Predictions of a model fitted to DFT for real and hypothetical materials (not calculations):

ML-r2SCAN+rVV10 gives the CuAu (101)/B-terminated ScB$_2$ (11$\bar{2}$1) interface (remark: this method failed a lab check) a work of separation of 3.03 J/m².
ML-r2SCAN+rVV10 gives the Pb (111)/N-terminated Ta$_2$N (11$\bar{2}$1) interface (remark: this method failed a lab check) a work of separation of 0.98 J/m².
ML-r2SCAN+rVV10 gives the Ta (110)/TaB (101) interface (remark: this method failed a lab check) a work of separation of 4.90 J/m².
ML-r2SCAN+rVV10 gives the Au (111)/La-terminated La$_2$SiO$_5$ (010) interface (remark: this method failed a lab check) a work of separation of 0.71 J/m².